Estimates, from a fitted model

Columns: ML-estimated fundamental band gap [eV]; ML-estimated polycrystalline shear modulus [GPa]; ML-estimated compression modulus [GPa]; ML-estimated point of fusion [kelvins]
CuGaS1.6Se0.4 | 2.3 35.3 87 1400
Ge0.98Sn0.02Bi4Te7 (P-3m1) | 0.19 19.1 36.1 810
BaAl2S4 | 5.0 21.3 37.6 1600
Ba2Mg0.19Zn0.81WO6 | 3.8 62 134 1900
InAs0.18P0.82 | 1.2 32.7 66 1300
BaYb2Tl2In2Se8 | 1.5 18.5 36.7 1300
In0.5P0.5Ga0.58As0.42 | 1.5 38.9 73 1200
Sr4Cs7N45 | 4.8 10.6 24.3 710
LiAlSnSe4 | 2.4 15.5 27.8 1100
CuIn0.77Ga0.23Se2 | 1.1 23.4 58 1200
Tl0.8Na3.2O3 (P21/m) | 2.3 22.9 48.3 1100
GaAs0.82Sb0.18 | 1.0 43.1 70 1300
Gd0.4Y1.6CrCoO6 | 1.8 78 176 1900
BH2S3O4 | 4.4 9.6 14.5 430
CsAg2InS3 | 2.3 12.5 28.7 1000
Rb4Nb6O17 | 3.5 47.6 92 1500
SrB2Te4 | 1.5 13.6 26.4 1000
YEr2Cl9 | 6.2 10.5 22.5 1000
Al2PbGeSe6 | 2.0 16.5 31.7 1100
Ca3Ti2O5F4 | 3.6 53 103 1600
GaSb0.94As0.06 | 0.66 34.1 57 960
Na0.08Cs0.92CoO2 | 1.3 21.9 52 1400
Sn9Hf3Si2S19 | 1.7 17.2 26.5 1100
SiNiS | 0.71 77 129 1300
Bi3.12La0.88Ti3O12 | 3.6 59 112 1500
Na3CaFe2AsS7 | 1.5 16.0 35.5 1000
KSmCdTe3 | 1.8 12.8 22.0 1300
BiO0.97S0.03Br | 2.6 22.7 42.6 870
Cr3O4.75Se0.25 | 2.7 99 210 2100
NaMgVO4 | 3.5 48.3 83 1400
Fe1.2Ga0.8O3 (R-3c) | 2.2 81 199 1700
Zn(Ga15Te23)2 | 1.2 17.1 33.4 1100